Surrogate-model predictions

compound	theory	remark	interfacial work of separation [J m⁻²]
Ru(0001) on ZrSi(210) (FeB structure)	ML-r2SCAN+rVV10	this method has passed no lab check, and failed one on pairs that react	4.05
orthorhombic Cu₃Ge(001) covered by fcc Cu(111)	ML-r2SCAN+rVV10	-	2.98
Ag(001)/NiSi(210) (MnP type)	ML-r2SCAN+rVV10	this method has passed no lab check, and failed one on pairs that react	2.24
P63/mmc AuSn(10-10) on P42/mnm TiO2(100)	ML-r2SCAN+rVV10	this method failed a lab check: work of separation	0.49
β-W(111) covered by rhombohedral Y₂C(0001)	ML-r2SCAN+rVV10	-	3.33
orthorhombic TiSi(001) covered by orthorhombic Ta₅B₆(010)	ML-r2SCAN+rVV10	-	3.87
tetragonal BaTe₃(001) covered by tetragonal Sn(110)	ML-r2SCAN+rVV10	this method failed a lab check: work of separation	0.53
orthorhombic BaBr₂(101) covered by orthorhombic CrB(111)	ML-r2SCAN+rVV10	this method failed a lab check: work of separation	0.5